Surrogate-model predictions

## 4H-SiC, gallium atom occupying a silicon site paired with platinum substituting for carbon
surrogate HSE06 results
energy gain upon Ga_Si(-1) + Pt_C(+1) → Ga_Si–Pt_C(0): 1.11 eV

## baddeleyite-type HfO2, Lu on Hf's site next to Se on O's site
ML-predicted HSE06 results
fixed-charge binding energy for Lu_Hf(-1) + Se_O(+8) → Lu_Hf–Se_O(+7): 1.89 eV

## α-Al2O3 (space group R-3c), nearest-neighbor pair of an O atom occupying an Al site and Ge on the Al site
ML-HSE06 results
pair binding energy at total charge +2: 0.16 eV

## monoclinic ZrO2, nearest-neighbor pair of S substituting for O and a Ge_Zr substitution
surrogate HSE06 results
binding energy (positive if they attract) (Ge_Zr(0) + S_O(+2) → Ge_Zr–S_O(+2)): 1.52 eV

## wurtzite GaN, complex of C substituting for Ga and a Cl atom at an interstitial site
ML-predicted HSE06 results
complex binding energy for total charge +2: 1.28 eV